# Values estimated by a neural network for materials that may not exist (not calculations)

compound & functional & remark & electron barrier [eV] \\
\hline
Si channel with an a-Hf0.5Sr0.5Al1.71N0.19 dielectric & ML-r2SCAN with hybrid band edges & a learned potential made the glass; this method failed a lab check & 1.1 \\
GaN channel with an a-Zn0.9Hf0.1O0.67N0.29 dielectric & ML-r2SCAN with hybrid band edges & a learned potential made the glass; this method failed a lab check & -0.6 \\
4H-SiC channel with an a-Ga0.8In0.2O1.29P0.14 dielectric & ML-r2SCAN with hybrid band edges & a learned potential made the glass; this method failed a lab check & -1.3 \\
1L-MoTe2 channel with an a-Er2Hf2O7 dielectric & ML-r2SCAN with hybrid band edges & a learned potential made the glass; this method failed a lab check; 4f levels left out & 2.4 \\
Si3Ge channel with an a-B0.7La0.3O1.5 dielectric & ML-r2SCAN with hybrid band edges & a learned potential made the glass; this method failed a lab check & 3.0 \\
GaSb channel with an a-BO0.6N0.6 dielectric & ML-r2SCAN with hybrid band edges & a learned potential made the glass; this method failed a lab check & 3.6 \\
1L-MoS2 channel with an a-Mg0.9Ga0.1Te1.05 dielectric & ML-r2SCAN with hybrid band edges & a learned potential made the glass; this method failed a lab check & 2.0 \\
InAlAs2 channel with an a-Mg0.9Ge0.1O1.1 dielectric & ML-r2SCAN with hybrid band edges & a learned potential made the glass; this method failed a lab check & 1.2 \\
Si channel with an a-Mg0.8Ti0.2O1.2 dielectric & ML-r2SCAN with hybrid band edges & a learned potential made the glass; this method failed a lab check & 1.4 \\
AlGaAs2 channel with an a-SrTiO3 dielectric & ML-r2SCAN with hybrid band edges & a learned potential made the glass; this method failed a lab check & 1.0 \\
Si channel with an a-Dy2O3 dielectric & ML-r2SCAN with hybrid band edges, after melting in r2SCAN & this method failed a lab check; 4f levels left out & 1.5 \\
amorphous Ge0.6Hf0.4O1.45N0.36 on GaN & ML-r2SCAN with hybrid band edges & a learned potential made the glass; this method failed a lab check & 1.2 \\
1L-MoS2 channel with an a-InPO4 dielectric & ML-r2SCAN with hybrid band edges & a learned potential made the glass; this method failed a lab check & 0.6 \\
Ge channel with an a-Ta0.8Zr0.2O2.4 dielectric & ML-r2SCAN with hybrid band edges & a learned potential made the glass; this method failed a lab check & 1.7 \\
3C-SiC channel with an a-SiO0.44N1.04 dielectric & ML-r2SCAN with hybrid band edges & a learned potential made the glass; this method failed a lab check & 2.9 \\
amorphous Hf0.6Zr0.4O2 on monolayer WSe2 & ML-r2SCAN with hybrid band edges & a learned potential made the glass; this method failed a lab check & 1.3 \\
GaP channel with an a-AlPO4 dielectric & ML-r2SCAN with hybrid band edges & a learned potential made the glass; this method failed a lab check & 3.3 \\
GaN channel with an a-Be0.8Ba0.2O dielectric & ML-r2SCAN with hybrid band edges & a learned potential made the glass; this method failed a lab check & 2.2 \\
1L-MoS2 channel with an a-TiO1.71N0.19 dielectric & ML-r2SCAN with hybrid band edges & a learned potential made the glass; this method failed a lab check & 0.3 \\
GaAs channel with an a-In2Ti2O7 dielectric & ML-r2SCAN with hybrid band edges & a learned potential made the glass; this method failed a lab check & 0.4 \\
amorphous B0.8Si0.2O1.37N0.15 on Ge & ML-r2SCAN with hybrid band edges & a learned potential made the glass; this method failed a lab check & 4.6 \\
1L-MoSe2 channel with an a-Si0.7Al0.3O0.74N0.74 dielectric & ML-r2SCAN with hybrid band edges & a learned potential made the glass; this method failed a lab check & 1.9 \\
amorphous Pr0.7Ba0.3O0.98N0.25 on GaN & ML-r2SCAN with hybrid band edges & a learned potential made the glass; this method failed a lab check; 4f levels left out & 0.4 \\
4H-SiC channel with an a-Ta0.8Ti0.2O2.4 dielectric & ML-r2SCAN with hybrid band edges & a learned potential made the glass; this method failed a lab check & 0.2 \\